Estimates for ideal, clean interfaces

compound & functional & remark & W$_{sep}$ [J m⁻²] \\
\hline
cubic ScPt$_{3}$ (100) on monoclinic CuAl (10$\bar{1}$) & ML-r²SCAN+rVV10 & - & 4.41 \\
R-3m PdCoO2(0001) on P-1 Mg2V2O7(001) & ML-r²SCAN+rVV10 & this method failed a lab check: work of separation & 1.81 \\
hcp Er (10$\bar{1}$0) on tetragonal Ba$_{2}$PbO$_{4}$ (001) & ML-r²SCAN+rVV10 & this method failed a lab check: work of separation & 3.29 \\
B1 ThSe (100) on tetragonal CuAu (110) & ML-r²SCAN+rVV10 & - & 2.1 \\